Estimates for ideal, clean interfaces

We ran estimated r2SCAN+rVV10 on Hf2Te (001) covered by Ni3Si (100) and found that its interface separation energy is 2.75 J m-2. When Cs2S3 (110) covered by NbAu2 (10-10) is calculated with estimated r2SCAN+rVV10 (remark: this method failed a lab check: work of separation), the interface separation energy is 1.22 J m-2. When Sr2PdO3 (001) covered by YPt3 (100) is calculated with estimated r2SCAN+rVV10 (remark: this method failed a lab check: work of separation), the interface separation energy is 1.66 J m-2. We ran estimated r2SCAN+rVV10 on SnSe (100) [Pnma] covered by AlTaO4 (001) and found that its interface separation energy is 0.35 J m-2. We ran estimated r2SCAN+rVV10 on MgCl2 (0001) covered by K3Sb (10-10) and found that its interface separation energy is 0.17 J m-2. We ran estimated r2SCAN+rVV10 on InP (110) covered by Zr5Al3C (10-10) (remark: this method failed a lab check: work of separation) and found that its interface separation energy is 2.26 J m-2. When I41/amd WB(112) on Fm-3m NdTe(100) is calculated with estimated r2SCAN+rVV10, the interface separation energy is 2.12 J m-2. When R-3m RbTbS2(10-14) on P2/c GdTaO4(001) is calculated with estimated r2SCAN+rVV10, the interface separation energy is 0.75 J m-2. We ran estimated r2SCAN+rVV10 on Pm-3m Cu3Au(111) on F-43m InSb(111)A (remark: this method failed a lab check: work of separation) and found that its interface separation energy is 1.43 J m-2. When MoB2 (10-14) covered by LaRh2 (100) is calculated with estimated r2SCAN+rVV10, the interface separation energy is 3.2 J m-2. We ran estimated r2SCAN+rVV10 on Cmcm ScSi(010) on I41/amd ZrSiO4(100) (remark: this method failed a lab check: work of separation) and found that its interface separation energy is 1.03 J m-2. We ran estimated r2SCAN+rVV10 on Ga3PO7 (11-20) covered by Na4OI2 (001) and found that its interface separation energy is 0.94 J m-2. We ran estimated r2SCAN+rVV10 on Li2S (110) covered by cubic La2O3 (110) and found that its interface separation energy is 1.14 J m-2. When KCl (100) covered by PtCoO2 (11-20) is calculated with estimated r2SCAN+rVV10 (remark: this method failed a lab check: work of separation), the interface separation energy is 0.72 J m-2. We ran estimated r2SCAN+rVV10 on Fm-3m ZrB12(110) on P6/mmm Li3N(10-10) (remark: this method failed a lab check: work of separation) and found that its interface separation energy is 2.45 J m-2. When Pm-3m HfRu(100) on Pm-3m Ti3AlC(100) is calculated with estimated r2SCAN+rVV10, the interface separation energy is 4.41 J m-2. When Fm-3m NaCl(100) on Pna21 ZnCl2(100) is calculated with estimated r2SCAN+rVV10, the interface separation energy is 0.4 J m-2. When PrOBr (001) covered by Ca4As2O (001) is calculated with estimated r2SCAN+rVV10, the interface separation energy is 0.29 J m-2. We ran estimated r2SCAN+rVV10 on Cr (110) covered by Co2MnGa (110) and found that its interface separation energy is 4.92 J m-2. We ran estimated r2SCAN+rVV10 on Ir (111) on ZrN (110) (remark: this method has passed no lab check, and failed one on pairs that react) and found that its work of interfacial separation per unit area is 3.93 J m-2. When Ca2SnO4 (010) covered by TlErS2 (0001) is calculated with estimated r2SCAN+rVV10, the interface separation energy is 0.47 J m-2. We ran estimated r2SCAN+rVV10 on LuRh2 (111) covered by LaRh2 (111) and found that its interface separation energy is 4.03 J m-2. We ran estimated r2SCAN+rVV10 on Pm-3m LuMg(100) on I4/mcm W2B(001) and found that its interface separation energy is 3.68 J m-2. We ran estimated r2SCAN+rVV10 on Li2Te (110) covered by CdF2 (110) and found that its interface separation energy is 1.15 J m-2.